Estimates, from a fitted model

For each compound: ML-estimated band gap [electron-volts]; ML-estimated bulk modulus K [GPa]; ML-estimated static dielectric constant
DyAl3B4O11.76S0.24: 6.60 182 10.2
CuCS0.99I0.01NO0.01: 3.82 38.2 5.2
Rb3DyGe2O7: 4.80 61 8.9
Sm0.25Y0.75N (Fm-3m): 1.59 170 69
RbTb2Ag0.02Cu0.98Se4 (#63): 1.59 48.1 13.0
ZnRh2Se4: 1.01 95 13.7
ZrTe2S7.9Se0.1: 1.64 20.0 20.8
Ba3SnSb2S8: 1.66 35.1 29.3